Machine-learning estimates, not calculations

| formula | case | method | remark | ε(+/-) − E_v [eV] |
|---|---|---|---|---|
| A-type lanthanum sesquioxide | sulfur–fluorine defect pair (S_{O}–F_{O}) | ML-predicted hybrid DFT (HSE06) | shallow levels aren't counted | 4.9 |